{"compound": "ScCd18Fe2O24 (scandium cadmium iron oxide)", "space_group": "P1, triclinic", "method": "ML-r2SCAN+U", "constant-volume specific heat (Cv, 298 K) [J/(g K)]": 0.37}
{"compound": "intermetallic Zr3AuPt2Al3", "space_group": "P-62m, hexagonal", "method": "ML-r²SCAN", "Im ε_inter at ħω = 1.25 eV": 33}
{"compound": "La8Ni2Si", "space_group": "C2/m", "method": "ML-r²SCAN", "daylight transmittance of a 10 nm film [%]": 22}
{"compound": "Nb8C", "space_group": "P21", "method": "ML-r²SCAN", "DOS at EF with SOC [per eV per atom]": 1.0}